Mg2Au3Bi (#123)
functional: ML-r2SCAN
C_abs/V of a small sphere in water (700–1350 nm): 2.5 μm²/μm³

NiMgP2O7 (C2/c)
functional: ML-r2SCAN
predicted derivative of the band gap with respect to ln V: -2.3 eV

CuPtS2 (#58)
functional: ML-r2SCAN
specific heat at constant volume at 298 K: 0.27 kJ/(kg K)

Ba7AlH7N8 (#164)
functional: ML-r2SCAN
energy offset of the second conduction band from the first: 0.1 eV

In6MnPd5 (#65)
functional: ML-r2SCAN
transport spin polarization: 26 %

CsHgTe (Immm), at 300 K
functional: ML-r2SCAN+rVV10
percent 4-phonon contribution to τ⁻¹ of heat-carrying phonons: 22

K5Pt7Sc5Te19 (Pm)
functional: ML-r2SCAN+rVV10
mean atomic volume: 29 Å3/atom

Rb2CuNpO6 (#225)
functional: ML-r2SCAN+U
valence-band separation E_v1 − E_v2 within the VBM spin channel: 0.00 eV

TeCrO4 (Cc)
functional: ML-r2SCAN
second-order elastic constant C44: 79 GPa

Eu3Bi4S9 (#62)
functional: ML-r2SCAN+rVV10
lowest plasmon energy: 17 eV

(101)-oriented Cu2ZrO5 surface (#140)
functional: ML-r2SCAN
isotropic surface stress f (tensile positive): 0.4 N/m

ScCu4MnAl2 (#166)
functional: ML-r2SCAN
interband part of Im ε(ω) at a photon energy of 0.5 eV: 58